Rough figures, taken from calculations and perturbed at random.

We report the approximate HSE06 + SOC electron barrier from the first layer into the second for the InP–In<sub>x</sub>Al<sub>1−x</sub>As (x = 0.125) heterointerface (substrate: InP(001)) as about 0.50 eV.
Question: For In0.125Al0.875P/Al0.6875Ga0.3125P on Al0.6875Ga0.3125P(001), what is the electron barrier from the first layer into the second in approximate HSE06 + SOC? Answer: about 0.2 eV.
For N_Ge or N_Si at the Si<sub>0.75</sub>Ge<sub>0.25</sub>/Si(001) interface (1.69×10¹⁴ per cm²) (remark: another sort of site lies lower; the alloy is an ordered stand-in; a nearly equal site gives another shift), approximate HSE gives the segregation energy (from the interior of Si0.75Ge0.25) as about 0.03 eV.
For reference, the approximate HSE migration barrier (in all three dimensions) for He migration by the interstitial mechanism in Si (Fd-3m, diamond-cubic, charge 0) is about 0.9 eV.
